Machine-learning estimates, not calculations

Crystal; Theory; Remark; Interfacial work of separation [J/m^2]
film of Fe(110) on HfO2(110) (polar orthorhombic hafnia type); surrogate r2SCAN+rVV10; this method failed a lab check: a work of adhesion's change between two substrates; 2.2
I-43d Y2C3(100) on Pm-3m Cu3Au(100); surrogate r2SCAN+rVV10; -; 2.43
film of La(111) on zircon-type ZrSiO4(101); surrogate r2SCAN+rVV10; this method failed a lab check: a work of adhesion's change between two substrates; 1.85
Pm-3m RuAl(100) on Fm-3m NaCl(100); surrogate r2SCAN+rVV10; this method failed a lab check: work of separation; 0.88
Cmc21 K2S3(100) on Pnma Sr3SiO(001); surrogate r2SCAN+rVV10; -; 1.55
film of P63/mmc Ti2GaC(0001) on Pm-3m Ti3AlN(110); surrogate r2SCAN+rVV10; -; 3.8
Fm-3m K2Te(110) on P63/mmc WSe2(0001); surrogate r2SCAN+rVV10; -; 0.28
film of Cmcm NaAlF4(010) on F-43m GaSb(110); surrogate r2SCAN+rVV10; -; 0.2
film of Im-3m Cs(111) on Fm-3m PbF2(111); surrogate r2SCAN+rVV10; this method failed a lab check: work of separation; 0.45
film of P6/mmm YB2(10-11) on R-3c Ga2O3(01-12); surrogate r2SCAN+rVV10; this method failed a lab check: work of separation; 2.17
film of R-3m B13C2(01-12) on Im-3m Li(110); surrogate r2SCAN+rVV10; -; 3.03
film of R3m InSe(0001) on Fd-3m Si(110); surrogate r2SCAN+rVV10; -; 0.57
film of Sr(001) on wolframite-type MgWO4(−111); surrogate r2SCAN+rVV10; this method failed a lab check: a work of adhesion's change between two substrates; 1.45
film of P6/mmm TaB2(10-12) on I4/mmm Cs2HgO2(001); surrogate r2SCAN+rVV10; this method failed a lab check: work of separation; 0.56
film of Pm-3m TiIr3(111) on Pm-3m ScRh3(111); surrogate r2SCAN+rVV10; -; 5.38
film of Pm-3m ErMg(111) on I4/mmm NbPd3(001); surrogate r2SCAN+rVV10; -; 3.63
film of P63/mmc ZrNi3(0001) on C2/m Y2Si2O7(010); surrogate r2SCAN+rVV10; this method failed a lab check: work of separation; 1.45
film of P4/mmm NbIr(110) on P63/mcm Hf5Si3(0001); surrogate r2SCAN+rVV10; -; 4.54
film of Al3Sc(111) on zircon-type YVO4(100); surrogate r2SCAN+rVV10; this method failed a lab check: a work of adhesion's change between two substrates; 1.1
film of Ir(001) on rock salt-type KBr(001); surrogate r2SCAN+rVV10; this method failed a lab check: a work of adhesion's change between two substrates; 0.58
P4/nmm NaMgAs(101) on P63/mmc MoTe2(0001); surrogate r2SCAN+rVV10; -; 0.36
film of P-3m1 HfTe2(0001) on R-3m CdCl2(0001); surrogate r2SCAN+rVV10; this method failed a lab check: work of separation; 0.26
film of C2/c LaNbO4(110) on P-3m1 TiS2(0001); surrogate r2SCAN+rVV10; -; 0.48
film of P42/mnm Ti2N(210) on Im-3m Na(110); surrogate r2SCAN+rVV10; -; 1.08